# Machine-learning estimates for materials that may not exist (not simulated directly)

ML-RPBE run on Rh3Zn4(3 1 1) (C2/m) finished: specific surface energy = 1.19 J m⁻²
ML-DFT-r2SCAN run on LiAg7Sr16Ga8Te32 (I-42m), (114) surface finished: specific surface energy = 0.42 J m⁻²
ML-r2SCAN+U run on As2O4Si(1 0 0) (Fmm2) finished: specific surface energy = 0.29 J m⁻²
ML-DFT-r2SCAN run on Ag3Sb7(21-31) (P63mc) finished: specific surface energy = 0.35 J m⁻²
ML-DFT-r2SCAN run on Ba3Ru2P4 (P4/m), (110) surface finished: specific surface energy = 0.59 J m⁻²
ML-r2SCAN+rVV10 run on Ga5Pb3(11-22) (P63/mcm) finished: specific surface energy = 0.47 J m⁻²
ML-DFT-r2SCAN run on BN2Zr4(0 0 1) (Cmcm) finished: specific surface energy = 2.13 J m⁻²
ML-DFT-r2SCAN run on Cu3MoO6(0 1 1) (P-1) finished: specific surface energy = 0.53 J m⁻²
ML-r2SCAN+rVV10 run on Rb2Sb4Sn(1 0 0) (Pnma) finished: specific surface energy = 0.30 J m⁻²
ML-DFT-r2SCAN run on CdCrN4Zn2(1 0 0) (I-4) finished: specific surface energy = 1.53 J m⁻²
ML-r2SCAN+rVV10 run on In4S6Se18Ti9Zr3(0 0 1) (Pmm2) finished: specific surface energy = 0.16 J m⁻²
ML-DFT-r2SCAN run on EuMg2As2 (P-3m1), (10-10) surface finished: specific surface energy = 0.93 J m⁻²
ML-DFT-PBEsol run on ReTa(1 1 0) (P4/nmm) finished: specific surface energy = 3.28 J m⁻²
ML-DFT-r2SCAN run on CaHfO3(10-10) (R3c) finished: specific surface energy = 1.57 J m⁻²
ML-DFT-r2SCAN run on InAl2N3 (Cc), (110) surface finished: specific surface energy = 2.12 J m⁻²
ML-DFT-r2SCAN run on HIrV2(0 0 1) (I-4m2) finished: specific surface energy = 2.44 J m⁻²
ML-DFT-r2SCAN run on V3YZn2(21-31) (P6/mmm) finished: specific surface energy = 1.77 J m⁻²
ML-DFT-r2SCAN run on Ge2HfMg2N4Si3(1 1 0) (P-1) finished: specific surface energy = 1.15 J m⁻²
ML-DFT-r2SCAN run on CuGd2O4(1 1 0) (I4/mmm) finished: specific surface energy = 1.16 J m⁻²
ML-DFT-r2SCAN run on KLuP2S6(0 1 1) (P-1) finished: specific surface energy = 0.17 J m⁻²
ML-DFT-r2SCAN run on Ho2CaGa2O7 (P63mc), (11-20) surface finished: specific surface energy = 1.16 J m⁻²
ML-r2SCAN+rVV10 run on As2Ge3Sb2Sn3(1 0 1) (P2/m) finished: specific surface energy = 0.59 J m⁻²
ML-r2SCAN+rVV10 run on AgInMg2S4(1 1 -2) (Cm) finished: specific surface energy = 0.64 J m⁻²
ML-DFT-r2SCAN run on AuCa5Pd2(4 1 1) (I4/mcm) finished: specific surface energy = 0.70 J m⁻²